Estimates, from a fitted model

For each compound: ML-estimated Young's modulus [GPa]; ML-estimated shear modulus [GPa]; ML-estimated melting point T_m [kelvin]; ML-estimated highest Raman-active frequency [cm⁻¹]
Zr7Ni3 is 70, 23.2, 1319, 210
H2Ta3C4N is 330, 134, 1954, 1700
LiCa2InSi2 (Pnma) is 90, 38.7, 1274, 360
ZrSi0.576C0.384 is 250, 104, 2420, 560
Ni0.42Cu0.58 is 170, 62, 1250, 290
AgNTiZr is 200, 76, 1843, 540
Co4Ni is 220, 83, 1698, 280
Cr3Fe3MoO15 is 80, 32.5, 1232, 970
V0.96In0.04 is 120, 48.8, 1922, 310
HgNbTa is 160, 60, 1801, 220
Rh2.76Ni0.24P is 220, 79, 1655, 400
Na2MnNi4P4O16 is 140, 56, 1414, 1200
Nb0.264Ta0.066Fe0.335Al0.335 is 230, 90, 1713, 400
Ti9N4O12 is 290, 111, 2005, 750
CrRhSb is 130, 48.4, 1461, 250
Ba4In2C is 33, 13.1, 994, 300
Ti7Ta3Ge7O3 is 240, 96, 1896, 460
HfPd2 is 130, 46.6, 1975, 180
Mg0.72Al0.28B2 is 290, 125, 1937, 860
AgFeSb is 80, 29.3, 1014, 210
Tb2Cr8CuO16 is 220, 86, 2095, 730
Ag2Se0.09S0.91 is 28, 10.4, 1038, 300
Fe3.6Ge0.4N0.95 is 190, 71, 1296, 620
BaWON2 is 110, 45.9, 1587, 1000
NbSiV is 300, 117, 2462, 460
In7Mo3 is 140, 55, 1302, 230
Cs2SrN2Br2O6 is 22, 8.6, 746, 1400
C6Dy3Nb4 is 300, 122, 2749, 680
MgPt3O is 190, 71, 1555, 440
ScGaCaO4 is 150, 57, 1972, 730
Ni2MoB4 is 380, 153, 1886, 820
Fe2Si2O7 is 170, 65, 1544, 1100